# Learned estimates of DFT results (not simulated directly)

## a-As-Se-S (41 at.% Se and 3 at.% S, balance As)
ML-r²SCAN results
remark: a learned potential made the glass
static relative permittivity εr: 12

## a-N:H (24 at.% H, mass density 2.056 g cm⁻³)
ML-r²SCAN results
remark: a learned potential made the glass
static relative permittivity εr: 6.4

## amorphous Cu78Ge22 oxide
ML-r²SCAN results
remark: a learned potential made the glass
static relative permittivity εr: 12

## amorphous As33S67
ML-r²SCAN results
remark: a learned potential made the glass
static relative permittivity εr: 8

## amorphous hafnium lanthanum zirconium silicon oxide (La/(Hf+La+Zr+Si) = 0.21, Zr/(Hf+La+Zr+Si) = 0.08, Si/(Hf+La+Zr+Si) = 0.06)
ML-r²SCAN results
remark: a learned potential made the glass
static relative permittivity εr: 20

## amorphous tantalum hafnium aluminum zirconium oxide (Hf/(Ta+Hf+Al+Zr) = 0.26, Al/(Ta+Hf+Al+Zr) = 0.25, Zr/(Ta+Hf+Al+Zr) = 0.15)
ML-r²SCAN results
remark: a learned potential made the glass
static relative permittivity εr: 17

## amorphous silicon tungsten titanium tin oxide (W/(Si+W+Ti+Sn) = 0.27, Ti/(Si+W+Ti+Sn) = 0.22, Sn/(Si+W+Ti+Sn) = 0.07)
ML-r²SCAN results
remark: a learned potential made the glass
static relative permittivity εr: 8

## amorphous zinc silicon tin oxide (Si/(Zn+Si+Sn) = 0.26, Sn/(Zn+Si+Sn) = 0.2)
ML-r²SCAN results
remark: a learned potential made the glass
static relative permittivity εr: 11

## amorphous Zn41Ga40Ni19 oxide
ML-r²SCAN results
remark: a learned potential made the glass
static relative permittivity εr: 12

## amorphous N46Ta36Ti18 oxide
ML-r²SCAN results
remark: a learned potential made the glass
static relative permittivity εr: 17

## amorphous indium zinc hafnium oxide (Zn/(In+Zn+Hf) = 0.31, Hf/(In+Zn+Hf) = 0.06)
ML-r²SCAN results
remark: a learned potential made the glass
static relative permittivity εr: 16

## a-SiTiON (32.9 at.% Si, 1.7 at.% Ti, 57.5 at.% O and 7.8 at.% N)
ML-r²SCAN results
remark: a learned potential made the glass
static relative permittivity εr: 4.6